Machine-learning estimates, not calculations

- 4H-SiC (P63mc), Ba on C's site next to interstitial Na: ML-estimated HSE06 binding energy ((Ba(C)-Na(i))⁰ from Ba(C)¹⁻ + Na(i)¹⁺, positive if bound) 1.21 eV
- monoclinic hafnium oxide (P2_1/c), interstitial sodium neighboring niobium incorporated on the hafnium sublattice (Na(i)–Nb(Hf)): estimated HSE06 binding energy ((Nb(Hf)-Na(i))¹⁻ from Nb(Hf)¹⁻ + Na(i)⁰, positive if bound) 0.4 eV